Machine-learning estimates, not calculations

compound  method  remark  work of separation [J/m²]
TiGe2(010) on a Sr(0001) substrate  ML-predicted r2SCAN+rVV10  -  1.74
Rh(001) in contact with LaScO3(010)  ML-predicted r2SCAN+rVV10  this method failed a lab check: a work of adhesion's change between two substrates  1.69
GdAlO3(100) on a RhF3(01-12) substrate  ML-predicted r2SCAN+rVV10  -  2.43
Ti(0001) on TiSi2(111) (C49 structure)  ML-predicted r2SCAN+rVV10  this method has passed no lab check, and failed one on pairs that react  4.35
cubic CdS(100) on a LiAlSi(100) substrate  ML-predicted r2SCAN+rVV10  -  2.19
Nb2AlC(10-10) on a KAuO2(011) substrate  ML-predicted r2SCAN+rVV10  this method failed a lab check: work of separation  2.25
Fm-3m NiSi2(110) on I4/mmm Gd2BiO2(001)  ML-predicted r2SCAN+rVV10  -  2.31
Pt6Si5(001) on an Ir4Si5(100) substrate  ML-predicted r2SCAN+rVV10  -  3.54
LaRh(010) on a ZrSi2(010) substrate  ML-predicted r2SCAN+rVV10  -  2.75
TaO2(100) on a Bi2Al4O9(010) substrate  ML-predicted r2SCAN+rVV10  this method failed a lab check: work of separation  0.31
Ho(10-10) on a Zr(0001) substrate  ML-predicted r2SCAN+rVV10  -  2.85
P42/mnm ZnF2(101) on P-421m AgYTe2(100)  ML-predicted r2SCAN+rVV10  -  0.85
PrHg(110) on a La2BiO2(103) substrate  ML-predicted r2SCAN+rVV10  -  1.28
Cmcm Fe3Al2Si4(001) on Pnma SnS(100)  ML-predicted r2SCAN+rVV10  this method failed a lab check: work of separation  1.43
P21/c MoO2(010) on Pmc21 InGaN2(010) [wurtzite (10-10)]  ML-predicted r2SCAN+rVV10  this method failed a lab check: work of separation  1.51
TaB(010) on a NaI(100) substrate  ML-predicted r2SCAN+rVV10  this method failed a lab check: work of separation  0.8
PdF4(100) on a LiBr(100) substrate  ML-predicted r2SCAN+rVV10  -  0.9
I4/m Nb4N5(001) on Fm-3m RbCl(110)  ML-predicted r2SCAN+rVV10  this method failed a lab check: work of separation  0.58
Pd2Si(0001) on a LaMg(111) substrate  ML-predicted r2SCAN+rVV10  -  2.89
LaSe(100) on a RuAl(111) substrate  ML-predicted r2SCAN+rVV10  -  2.81
Ta2C(01-11) on a ScGe(010) substrate  ML-predicted r2SCAN+rVV10  -  2.53
Fm-3m HfC(100) on Pm-3m HoTl(100)  ML-predicted r2SCAN+rVV10  -  2.44
Cu3Au(100) on a TiAl3(112) substrate  ML-predicted r2SCAN+rVV10  -  3.67
Na(110) in contact with MgGa2O4(001)  ML-predicted r2SCAN+rVV10  this method failed a lab check: a work of adhesion's change between two substrates  0.61